Learned estimates of DFT results

[ML-r²SCAN+rVV10] Mg5P2Te2 [R-3m, rhombohedral]: enthalpy of formation = -0.85 eV per atom
[ML-DFT-r2SCAN] CoNi2Pt9 [P4/mmm, tetragonal]: bulk modulus B0 = 250 GPa
[ML-r²SCAN with HSE06 band edges] LuTaO4 [P21/c, monoclinic], V(O) center (remark: further charges may be stable): ε(+/0) − Ev = 4.14 eV
[ML-DFT-r2SCAN] Pd2Cu7 [P-31m, trigonal]: bulk modulus B0 = 169 GPa